Machine-learning estimates for known or invented materials (not calculations)

| compound | symmetry | theory | compressional wave velocity [km s⁻¹] |
|---|---|---|---|
| Ba$_{3}$Fe$_{2}$O$_{6}$ | I4/mmm | ML-r2SCAN+U | 5.38 |